Machine-learning estimates for known or invented materials:

According to ML-r²SCAN, Zn3Si4RuO13 (space group P-1) has a vibrational free energy at 298 K of 65 meV/atom. According to ML-r²SCAN+U, NdMn2S5 (space group Pbam) has a vibrational free energy at 298 K of 1 meV/atom. According to ML-r²SCAN, Li3Ba2B6O12Br (space group P63/m) has a vibrational free energy at 298 K of 78 meV/atom. According to ML-r²SCAN, MnTi2O6 (space group C2/m) has a vibrational free energy at 298 K of 58 meV/atom.